Approximate values from a learned model

monoclinic La4SnO8 in C2/m, #12 by ML-r2SCAN+U -> estimated E_g 3.6 eV
AgMgInSe3 in C2221 by ML-HSE -> estimated E_g 1.7 eV